Surrogate-model predictions

| crystal | space group | case | method | remark | result |
|---|---|---|---|---|---|
| aluminum(III) oxide (Al<sub>2</sub>O<sub>3</sub>) | No. 167 | V<sub>O</sub>-mediated As<sub>O</sub> diffusion, corundum, +1 charge state | surrogate DFT-r2SCAN | - | migration barrier 2.9 eV |
| hafnium(IV) oxide (HfO<sub>2</sub>) | No. 14 | cobalt diffusing interstitially, monoclinic, +1 charge state | estimated DFT-HSE06 | - | migration barrier 3.02 eV |
| indium gallium zinc oxide (InGaZnO<sub>4</sub>) | No. 10 | vacancy–silicon complex (VO–SiIn), alloy with ordered site occupancy | ML-DFT-HSE06 | - | pair binding energy ((Si<sub>In</sub>-V<sub>O</sub>)[+] formed from Si<sub>In</sub>[+] + V<sub>O</sub>[0], positive if bound) -0.22 eV |
| tungstenite (tungsten(IV) sulfide) | No. 194 | niobium–magnesium complex (NbW–MgW) | surrogate DFT-HSE06 | - | pair binding energy ((Mg<sub>W</sub>-Nb<sub>W</sub>)[−] formed from Mg<sub>W</sub>[0] + Nb<sub>W</sub>[−], positive if bound) 0.28 eV |
| alpha-beryllium monoxide | - | selenium–boron complex (SeO–BBe) | ML-estimated DFT-HSE06 | - | pair binding energy ((B<sub>Be</sub>-Se<sub>O</sub>)[3−] formed from B<sub>Be</sub>[3−] + Se<sub>O</sub>[0], positive if bound) 2.07 eV |
| h-boron nitride | No. 194 | lithium–bromine complex (Li<sub>i</sub>–Br<sub>N</sub>) | estimated DFT-HSE06 | - | pair binding energy ((Br<sub>N</sub>-Li<sub>i</sub>)[−] formed from Br<sub>N</sub>[0] + Li<sub>i</sub>[−], positive if bound) 1.44 eV |
| c-elemental silicon | - | interstitial vanadium neighboring the silicon self-interstitial | ML-estimated DFT-HSE06 | - | pair binding energy ((Si<sub>i</sub>-vanadium<sub>i</sub>)[+] formed from Si<sub>i</sub>[0] + vanadium<sub>i</sub>[+], positive if bound) 2.25 eV |
| disilicon dinitride oxide (Si<sub>2</sub>N<sub>2</sub>O) | No. 36 | V<sub>N</sub>-mediated S<sub>N</sub> diffusion, orthorhombic, -2 charge state | ML-predicted DFT-r2SCAN | - | migration barrier 4.73 eV |
| hexagonal lanthanum sesquioxide | - | manganese–calcium complex (MnLa–CaLa) | surrogate DFT-HSE06 | - | pair binding energy (neutral defects, positive if bound) 1.32 eV |
| alpha-quartz silicon(IV) oxide | - | silicon–aluminum complex (SiO–AlSi) | estimated DFT-HSE06 | - | pair binding energy ((Al<sub>Si</sub>-Si<sub>O</sub>)[0] formed from Al<sub>Si</sub>[−] + Si<sub>O</sub>[+], positive if bound) 1.93 eV |
| zircon-type hafnium(IV) silicate | - | hydrogen–beryllium complex (H<sub>i</sub>–Be<sub>Hf</sub>) | surrogate DFT-HSE06 | - | pair binding energy ((Be<sub>Hf</sub>-H<sub>i</sub>)[3−] formed from Be<sub>Hf</sub>[2−] + H<sub>i</sub>[−], positive if bound) -0.71 eV |
| α-tin(II) oxide | - | magnesium–indium complex (MgSn–InSn) | ML-estimated DFT-HSE06 | - | pair binding energy ((In<sub>Sn</sub>-Mg<sub>Sn</sub>)[−] formed from In<sub>Sn</sub>[−] + Mg<sub>Sn</sub>[0], positive if bound) 0.08 eV |
| beta-trisilicon tetranitride | - | beryllium–rhenium complex (Be<sub>i</sub>–Re<sub>Si</sub>) | ML-predicted DFT-HSE06 | - | pair binding energy (Fermi level at the valence band maximum, positive if bound) -2.03 eV |
| hafnium zirconate (HfZrO<sub>4</sub>) | No. 7 | magnesium–aluminum complex (MgZr–AlZr), alloy with ordered site occupancy | ML-estimated DFT-HSE06 | shallow levels aren't counted | trap level E<sub>t</sub> − E<sub>v</sub> (+/0) 0.7 eV |
| β-Ga2O3 | C2/m | Re on Ga's site next to interstitial Mn | estimated DFT-HSE06 | - | pair binding energy ((Re<sub>Ga</sub>-Mn<sub>i</sub>)[2+] formed from Re<sub>Ga</sub>[+] + Mn<sub>i</sub>[+], positive if bound) -0.08 eV |
| monoclinic zirconium(IV) oxide | - | tungsten–arsenic complex (WZr–AsO) | ML-DFT-HSE06 | - | pair binding energy (Fermi level in the middle of the gap, positive if bound) 1.53 eV |
| cubic yttrium sesquioxide | - | oxygen–potassium complex (O<sub>i</sub>–K<sub>i</sub>) | ML-estimated DFT-HSE06 | - | pair binding energy (neutral defects, positive if bound) 3.49 eV |
| α-gallium mononitride | - | sodium–nitrogen complex (Na<sub>i</sub>–N<sub>i</sub>) | ML-DFT-HSE06 | shallow levels aren't counted | trap level E<sub>t</sub> − E<sub>v</sub> (+/0) 1.81 eV |
| 4H-carborundum | - | beryllium–germanium complex (Be<sub>i</sub>–Ge<sub>Si</sub>) | ML-estimated DFT-HSE06 | - | pair binding energy ((Ge<sub>Si</sub>-Be<sub>i</sub>)[0] formed from Ge<sub>Si</sub>[0] + Be<sub>i</sub>[0], positive if bound) 0.03 eV |
| titanium(IV) oxide (TiO<sub>2</sub>) | No. 136 | hydrogen diffusing interstitially, rutile, -1 charge state | ML-predicted DFT-r2SCAN | - | migration barrier 0.79 eV |
| fluorite ceric oxide | - | nitrogen–boron complex (N<sub>i</sub>–B<sub>Ce</sub>) | ML-DFT-HSE06 | - | pair binding energy (Fermi level in the middle of the gap, positive if bound) 2.24 eV |
| rutile germanium(IV) oxide | No. 136 | selenium–niobium complex (SeO–NbGe) | ML-predicted DFT-HSE06 | - | pair binding energy (Fermi level at the valence band maximum, positive if bound) -0.84 eV |
| CuAu-I ordered InGaAs<sub>2</sub> | - | zinc–lutetium complex (ZnGa–LuIn), alloy with ordered site occupancy | ML-estimated DFT-HSE06 | - | pair binding energy ((Lu<sub>In</sub>-Zn<sub>Ga</sub>)[−] formed from Lu<sub>In</sub>[0] + Zn<sub>Ga</sub>[−], positive if bound) -0.02 eV |
| indium monophosphide (InP) | No. 216 | V<sub>P</sub>-mediated C<sub>P</sub> diffusion, zinc-blende, +2 charge state | ML-predicted DFT-r2SCAN | - | migration barrier 2.14 eV |